Rough figures, taken from calculations and perturbed at random

formula, symmetry, system, theory, remark, result
α-quartz germanium dioxide, #152, pair made of a Ge vacancy and a P substitutional on Ge, approximate HSE06, P_Ge–v_Ge(-3) may not be converged; P_Ge–v_Ge can rearrange into a lower defect; v_Ge(-4) may not be converged; v_Ge can rearrange into a lower defect, E_bind for (P(Ge)-V(Ge))^{3-} from P(Ge)^{+} + V(Ge)^{4-} (energy cost of separating the pair) 3.12 eV
diamond-cubic Ge, Fd-3m, C on Ge's site next to Sb on Ge's site, approximate HSE06, -, E_bind for neutral defects (energy cost of separating the pair) -0.4 eV